# A fitted model's guesses for known or invented materials

With ML-r2SCAN+rVV10, we obtain for Mn₃Rh₂ [P2/m] a B_0 of 155 GPa.
With ML-r2SCAN, we obtain for CdPtTa [Ama2] a B_0 of 175 GPa.
Calculations on Ga₅Pt₃Si [C2/c] with ML-r2SCAN yield a B_0 of 138 GPa.
With ML-r2SCAN, we obtain for Zr2FeCoSb2 [I-42d] a B_0 of 128 GPa.